Surrogate-model predictions

Compound, Symmetry, System, Theory, Remark, Result
m-HfO2, -, interstitial Cu atom immediately neighbouring a single O interstitial, ML-estimated HSE06, -, binding energy for E_F pinned at the host's own trapped hole's level -1.27 eV
diamond cubic Si, -, single Mn interstitial with a single Pd atom replacing Si as its nearest neighbour, surrogate HSE06, shallow levels aren't counted, transition level above valence band (0/-1) 0.99 eV
theta-Al2O3, -, nearest-neighbor pair of substitutional W on the Al sublattice and a Ga_Al substitution, ML-HSE06, shallow levels aren't counted, 0/-1 thermodynamic level (from VBM) 5.83 eV
wurtzite GaN, -, interstitial O atom next to the Zn-on-Ga substitution, ML-estimated HSE06, -, fixed-charge binding energy for Zn_Ga(-1) + O_i(-2) → Zn_Ga–O_i(-3) -0.94 eV
α-quartz SiO2, P3221, sodium interstitial beside tellurium substituting for oxygen, ML-estimated HSE06, -, binding energy associated with Te_O(+2) + Na_i(+1) → Te_O–Na_i(+3) -1.33 eV
wurtzite AlN, -, S substituting for N paired with an Y_Al substitution, ML-HSE06, -, binding energy (positive if they attract) (S_N(0) + Y_Al(0) + e⁻ → S_N–Y_Al(-1)) 0.17 eV
sinoite (Si2N2O), -, Cl on N's site next to interstitial C, ML-predicted HSE06, -, binding energy with the Fermi level at mid-gap 2.51 eV
3C-SiC, -, Al_Si-Be_Si pair, ML-estimated HSE06, -, binding energy for E_F pinned at the valence band's top 0.19 eV
zinc-blende ZnS, -, Sn on the Zn site paired with a Zn vacancy with charge 0, ML-predicted HSE06, -, kinetic barrier to long-range diffusion 1.66 eV
β-Si3N4, -, substitutional Zr on the Si site with a single Ga atom replacing Si as its nearest neighbour, ML-predicted HSE06, shallow levels aren't counted, 0/-1 level relative to the VBM 0.64 eV
hexagonal La2O3, -, Y_La-Co_i complex, estimated HSE06, shallow levels aren't counted, energy of the +2/+1 transition above the valence band top 2.47 eV
zinc-blende CdTe, -, C_Te bound to a nearest-neighbour Te vacancy in the 0 charge state, surrogate HSE06, -, migration barrier 1.6 eV
bulk 2H-WS2, -, complex of C at a S site and interstitial C, ML-HSE06, -, binding energy (positive if they attract) (Fermi level at the conduction band's bottom) 3.12 eV
h-BN, P63/mmc, vacancy left by a missing B atom and a single I atom replacing N on neighbouring sites, ML-predicted HSE06, -, pair binding energy for a Fermi level at the valence band's top 5.59 eV
"zircon, ZrSiO4", -, Cu_Zr-Si_O complex, ML-estimated HSE06, shallow levels aren't counted, energy of the +2/+1 transition above the valence band top 2.88 eV
zinc-blende GaSb, -, 0 state of interstitially diffusing Pt, ML-r2SCAN, -, migration barrier 0.56 eV
diamond, -, F_i-H_i pair, surrogate HSE06, shallow levels aren't counted, ε(-1/-2) − E_V 5.04 eV
bixbyite In2O3, -, Cl on O's site next to a vacancy of O, surrogate HSE06, -, reaction energy gain for Cl_O(+1) + v_O(+1) → Cl_O–v_O(+2) -0.23 eV
ZrO2, P21/c, "0 state of the interstitial Mo atom, monoclinic", ML-r2SCAN, -, rate-limiting migration barrier 2.57 eV
HfSiO4, I41/amd, barium in place of one silicon atom paired with an yttrium atom occupying a hafnium site, ML-HSE06, -, binding energy of the neutral pair 1.35 eV
β-Ga2O3, C2/m, S in place of one O atom paired with interstitial C, surrogate HSE06, -, association energy for S_O(+2) + C_i(+2) → S_O–C_i(+4) -0.7 eV
ZnSe, F-43m, "beryllium migration by the interstitial mechanism, zinc-blende, charge +2", estimated r2SCAN, -, migration enthalpy 0.72 eV
tetragonal SrTiO3, -, Li atom occupying a Sr site paired with Si at an O site, ML-predicted HSE06, shallow levels aren't counted, +5/+3 ionization level above the VBM 1.76 eV
garnet Y3Al5O12, -, +1 state of mobile interstitial Br, ML-estimated HSE06, -, hopping barrier for long-range diffusion 1.05 eV